Surrogate-model predictions

R-3m RbTmO2(0001) on Pbca PdSe2(001) | ML-r2SCAN+rVV10 | interfacial work of separation: 0.4 J/m2
Li(110) deposited on TiSi(210) (FeB structure) | ML-r2SCAN+rVV10 (remark: this method has passed no lab check, and failed one on pairs that react) | interfacial work of separation: 1.8 J/m2
FeSn(0001) covered by ErMg(100) | ML-r2SCAN+rVV10 | interfacial work of separation: 2.9 J/m2
CrB(111) covered by Ti3InN(100) | ML-r2SCAN+rVV10 | interfacial work of separation: 4 J/m2
F-43m CdSe(110) on R-3c LaAlO3(11-20) | ML-r2SCAN+rVV10 | interfacial work of separation: 0.8 J/m2
Pm-3m CoAl(111) on P63/mmc MoSe2(0001) | ML-r2SCAN+rVV10 (remark: this method failed a lab check: work of separation) | interfacial work of separation: 1.4 J/m2
tetragonal PbTiO3(100) covered by Pt2Si3(10-10) | ML-r2SCAN+rVV10 (remark: this method failed a lab check: work of separation) | interfacial work of separation: 1.2 J/m2
Pm-3m PdCu3(100) on P4/mmm CuAu(101) | ML-r2SCAN+rVV10 | interfacial work of separation: 3.1 J/m2